Surrogate-model predictions

Q: What does ML-r2SCAN+rVV10 give for Pm-3n Nb3Au(110) on Pnma Ir2Si(100)?
A: The work of separation (WoS) is 5.65 J m-2.

Q: What does ML-r2SCAN+rVV10 give for Pnma CaZrO3 (010)/I-4 ZnGa2Se4 (100)?
A: The work of separation (WoS) is 0.49 J m-2.